Estimates for ideal, clean interfaces

ML-r2SCAN+rVV10 predicts that Pm-3m K3AuO(110) on Fd-3m La2Hf2O7(110) has a W_sep of 0.93 J/m2.